TiW(100) [bcc (100)] on a SrS(100) substrate
functional: ML-r2SCAN+rVV10
remark: this method failed a lab check
separation work: 1.09 J/m2

Fm-3m Na2S(111) on R-3m KLuS2(0001), fit 2
functional: ML-r2SCAN+rVV10
remark: this method failed a lab check
separation work: 0.63 J/m2

WN(0001) on a GaP(110) substrate
functional: ML-r2SCAN+rVV10
remark: this method failed a lab check
separation work: 3.49 J/m2

ZrW2(111) on a Sr3SiO5(110) substrate
functional: ML-r2SCAN+rVV10
remark: this method failed a lab check
separation work: 1.99 J/m2

P4/mbm V3B2(100) on I4/mmm XeF2(101)
functional: ML-r2SCAN+rVV10
remark: this method failed a lab check
separation work: 4.75 J/m2

P2/c ScTaO4(010) on Im-3m W(110)
functional: ML-r2SCAN+rVV10
remark: this method failed a lab check
separation work: 1.91 J/m2

TaC(100) on a TaAs(001) substrate
functional: ML-r2SCAN+rVV10
remark: this method failed a lab check
separation work: 3.68 J/m2

SrZrN2(10-14) on a Cu(111) substrate
functional: ML-r2SCAN+rVV10
remark: this method failed a lab check
separation work: 1.60 J/m2

c-BN(100) on a Ca2AsI(0001) substrate
functional: ML-r2SCAN+rVV10
remark: this method failed a lab check
separation work: 0.12 J/m2

cubic ZnS(110) on a CuGaSe2(101) substrate
functional: ML-r2SCAN+rVV10
remark: this method failed a lab check
separation work: 0.48 J/m2

Tb(0001) on an AgCoO2(0001) substrate
functional: ML-r2SCAN+rVV10
remark: this method failed a lab check
separation work: 3.84 J/m2

Pnma GdScO3(001) on R-3m Bi2Te3(0001)
functional: ML-r2SCAN+rVV10
remark: this method failed a lab check
separation work: 0.39 J/m2

P63/mmc Co(0001) on Pm-3m BaMoO3(100)
functional: ML-r2SCAN+rVV10
remark: this method failed a lab check
separation work: 2.28 J/m2

Cmcm FeAl6(100) on F-43m CdSe(110)
functional: ML-r2SCAN+rVV10
remark: this method failed a lab check
separation work: 1.10 J/m2

Sc5Ge3(10-11) on a MoC(11-20) substrate
functional: ML-r2SCAN+rVV10
remark: this method failed a lab check
separation work: 3.64 J/m2

ZnSe(110) on a RuSi(110) substrate
functional: ML-r2SCAN+rVV10
remark: this method failed a lab check
separation work: 1.30 J/m2